ML-HSE gives gadolinium bromotungstate (GdWO₄Br) (P1̄) a sub-gap reflectivity R of 0.090.
ML-HSE predicts that the magnesium zinc beryllium oxide MgZnBeO₃ (C2/c) has a sub-gap reflectivity R of 0.078.
ML-HSE gives the palladium zirconium sulfide PdZrS₃ (Pnma) a sub-gap reflectivity R of 0.248.
ML-HSE predicts that AgSbO4 (C2/c) has a sub-gap reflectivity R of 0.139.
ML-HSE gives the lithium titanium oxide Li₂TiO₄ (Fd3̄m) a sub-gap reflectivity R of 0.080.
ML-HSE predicts that WMgYRbO₆ (P2₁) has a sub-gap reflectivity R of 0.096.
ML-r2SCAN and r2SCAN+rVV10 gives Ca₆N₃I₂Cl (P3̄m1) a sub-gap reflectivity R of 0.141.
ML-HSE predicts that LiPu₃SiS₇ (Pmn2₁) has a sub-gap reflectivity R of 0.182.
ML-r²SCAN predicts that the potassium aluminum vanadium oxide KAlV₂O₇ (P1̄) has a sub-gap reflectivity R of 0.086.
ML-HSE gives CuCaS₂O₈ (P2₁/c) a sub-gap reflectivity R of 0.0603.
ML-HSE predicts that Cu₂As₄SeO₁₀ (P1̄) has a sub-gap reflectivity R of 0.100.
ML-HSE predicts that Rb₂Sr₂C₃O₉ (I2₁3) has a sub-gap reflectivity R of 0.0467.
ML-r²SCAN gives Si₄Sn₃Pt₉O₃₂ (P3₂21) a sub-gap reflectivity R of 0.157.
ML-HSE gives the cobalt sodium fluoride Co₃NaF₇ (Cm) a sub-gap reflectivity R of 0.0409.
ML-HSE predicts that the barium lanthanum indium oxide Ba₂LaInO₅ (Cmc2₁) has a sub-gap reflectivity R of 0.107.
ML-HSE predicts that Li₂NaSiAsSe₇ (P2₁) has a sub-gap reflectivity R of 0.162.
ML-r2SCAN and r2SCAN+rVV10 gives In₂PbTe₂Se₂ (Cccm) a sub-gap reflectivity R of 0.278.
ML-HSE predicts that CuNiSnO4 (Imma) has a sub-gap reflectivity R of 0.129.
ML-HSE predicts that AlSc₂HO₅ (Cmcm) has a sub-gap reflectivity R of 0.090.
ML-r2SCAN+U and HSE06 predicts that FeGe₂O₅ (Cmcm) has a sub-gap reflectivity R of 0.103.
ML-r2SCAN and HSE06 predicts that potassium gadolinium molybdate (KGdMo₂O₈) (C2/c) has a sub-gap reflectivity R of 0.101.
ML-HSE predicts that calcium scandate (CaSc₂O₄) (Pmc2₁) has a sub-gap reflectivity R of 0.107.
ML-HSE predicts that the barium mercury oxide Ba₂HgO₃ (R3̄m) has a sub-gap reflectivity R of 0.095.
ML-HSE gives NiGeF₄ (Pmn2₁) a sub-gap reflectivity R of 0.0540.